The following values are all machine-learning estimates of the named functional's results, rather than calculations or measurements. Some random noise has been added.

For the interface between W(110) and Pd2Si(10-11) containing 5.9e14 atoms/cm² of Cl (remark: not checked against measurements), the relaxed film-substrate work of separation expected from surrogate r2SCAN meta-GGA is 0.4 J/m^2.
The surrogate HSE06 hybrid DFT data give the Eb (isolated defects minus complex) for neutral pair from neutral constituents for Sb on Ga's site next to interstitial Ni in CuAu-I ordered InGaAs2 (P-4m2, an ordered alloy) as about 1.0 eV.
For an interstitial Mo atom trapped by a vacancy with two Ga on neighbouring lattice sites in diamond cubic Si (Fd-3m), surrogate HSE06 hybrid DFT gives the capture energy (drop in energy on adding one neutral interstitial to the neutral cluster) as about 2.58 eV.
Our surrogate r2SCAN+rVV10 estimate of the separation energy per unit area (after relaxation, impurity kept on the side that minimizes the energy) for the Pt(111)/PdCoO2(01-12) stack with an amount of Al equivalent to 1/2 ML between the layers (remark: this method has passed no lab check, and failed one on pairs that react) is 2.6 J/m^2.
The short answer is that the surrogate HSE06 hybrid DFT binding energy (positive if they attract) (between neutral defects) for a defect pair of Ni at an interstitial site and an Al self-interstitial (Ni_i–Al_i) in θ-Al2O3 is 0.2 eV.
